Estimated by a model fitted to DFT

HfO$_{2}$ [P2$_{1}$/c, no. 14], migration of the ruthenium interstitial, monoclinic, charge state +2 by ML-predicted r²SCAN -> migration barrier 3.64 eV
4H-SiC [P63mc], Si on C's site next to interstitial vanadium (V, which isn't a vacancy) by ML-HSE06 -> E$_{bind}$ (energy cost of separating the pair) for (Si$_{C}$-vanadium$_{i}$)$^{3+}$ formed from Si$_{C}^{0}$ + vanadium$_{i}^{3+}$ 1.35 eV